Estimated by a model fitted to DFT

surrogate r2SCAN+rVV10 predicts that Fm-3m Cu(100) on Pm-3m K3OI(110) (remark: this method failed a lab check: work of separation) has a work of interfacial separation of 0.42 J/m².

surrogate r2SCAN+rVV10 predicts that a film of Ta₂B(001) on Mg₃NF₃(100) (remark: this method failed a lab check: work of separation) has a work of interfacial separation of 1.75 J/m².

surrogate r2SCAN+rVV10 gives a film of RhSi(111) on Sb₂Te₂Se(0001) (remark: this method failed a lab check: work of separation) a work of interfacial separation of 1.2 J/m².

surrogate r2SCAN+rVV10 predicts that Ce(111) on Ta-ended Ta2N(0001) (ε-Fe2N structure) (remark: this method has passed no lab check, and failed one on pairs that react) has a work of separation (WoS) of 3.48 J/m².

surrogate r2SCAN+rVV10 gives P63/mmc Cd(0001) on I4/mmm Pt2Si(100) a work of interfacial separation of 2.06 J/m².

surrogate r2SCAN+rVV10 gives a film of trigonal Pr₂O₃(0001) on trigonal La₂O₃(011̄1) a work of interfacial separation of 1.58 J/m².

surrogate r2SCAN+rVV10 predicts that a film of Ta₂N(101̄0) on LaCrO₃(100) (remark: this method failed a lab check: work of separation) has a work of interfacial separation of 2.66 J/m².

surrogate r2SCAN+rVV10 gives Fm-3m PmPo(100) on P21/m Ta2Se3(10-1) a work of interfacial separation of 0.72 J/m².